Predictions of a model fitted to DFT for known or invented materials

compound & space group & functional & remark & result \\
\hline
Cd0.875Mg0.125S0.5Se0.5/Hg0.25Cd0.75Se heterostructure grown on AlSb(001) & - & ML-HSE06 with spin–orbit coupling & this method failed a lab check & hole barrier from the first layer into the second -0.34 eV \\
Hf3Ta on amorphous Al2O3 & - & ML-r²SCAN & a learned potential made the glass & unrelaxed work of separation 3.98 J/m² \\
non-crystalline (Zr0.79Ge0.21)O2 & - & ML-r2SCAN with HSE06's shift & a learned potential made the glass; this method failed a lab check & estimated Tauc gap 5.14 eV \\
K5BaH7 & Cmcm & ML-r²SCAN & - & hole mass 3.23 m_e \\